Machine-learning estimates, not calculations

Formula, Symmetry, Case, Method, Result
monoclinic HfO2, "P2_1/c, monoclinic", sodium-carbon pair (NaHf–CO), ML-predicted hybrid DFT (HSE06), binding energy for neutral defects (positive = bound) 7.9 eV
beta-Ga2O3, C2/m, Fe on Ga's site next to interstitial F, ML-hybrid DFT (HSE06), "binding energy for n-type limit, E_F = E_c (positive = bound) -0.13 eV"
low quartz (SiO2), -, nitrogen-lithium pair (NO–LiSi), ML-estimated hybrid DFT (HSE06), binding energy for neutral defects (positive = bound) 3.64 eV
corundum (Al2O3), -, lithium-carbon pair (Li_i–C_Al), ML-predicted hybrid DFT (HSE06), binding energy for (C_Al-Li_i)^{0} formed from C_Al^{-} + Li_i^{+} (positive = bound) 1.64 eV